Rough figures, taken from calculations and perturbed at random.

The approximate HSE06 number for the binding energy (neutral pair from neutral constituents, positive means attraction) of a La-for-Hf substitution next to an O vacancy defect in HfZrO4 (Pc, ordered alloy phase) is 3.7 eV.
For a system consisting of a La-for-Hf substitution next to a Ta-for-Hf substitution in polar orthorhombic HfO2 (Pca2_1), the approximate HSE06 binding energy (neutral pair from neutral constituents, positive means attraction) is 3.90 eV.
At the approximate HSE06 level, the binding energy (neutral pair from neutral constituents, positive means attraction) for a Mo-for-W substitution next to H in an interstitial position in 2H-WS2 (P6_3/mmc) is about 0.18 eV.
This section concerns a B substitutional next to a Ga substitutional in diamond cubic Si, whose binding energy (neutral pair from neutral constituents, positive means attraction) in approximate HSE06 is about 0.3 eV.
Approximate HSE06 puts the binding energy (neutral pair from neutral constituents, positive means attraction) for an Al substitutional next to a C substitutional in Si-I at 1.0 eV.
Note on N on O's site next to a vacancy of Al in α-Al2O3 (R-3c) (remark: N_O–v_Al can rearrange into a lower defect; v_Al can rearrange into a lower defect): binding energy (neutral pair from neutral constituents, positive means attraction) with approximate HSE06 is 3.5 eV.
For a system consisting of C on O's site next to F on O's site in monoclinic ZrO2 (P21/c), the approximate HSE06 binding energy (neutral pair from neutral constituents, positive means attraction) is 2.4 eV.
This section concerns a Si-for-Zr substitution next to a Ta-for-Zr substitution in baddeleyite (ZrO2), whose binding energy (neutral pair from neutral constituents, positive means attraction) in approximate HSE06 is about 0.41 eV.
The approximate HSE06 binding energy (neutral pair from neutral constituents, positive means attraction) for an Al-for-Mg substitution next to a Ti-for-Mg substitution in MgO (Fm-3m) is about 0.34 eV.
Next is a Si-for-B substitution next to a N vacancy defect in BN (F-43m) (remark: v_N can rearrange into a lower defect), where approximate HSE06 puts the binding energy (neutral pair from neutral constituents, positive means attraction) at 5.26 eV.
The binding energy (neutral pair from neutral constituents, positive means attraction) for a N-for-P substitution next to a P vacancy defect in ZB InP, according to approximate HSE06, is about 0.24 eV.
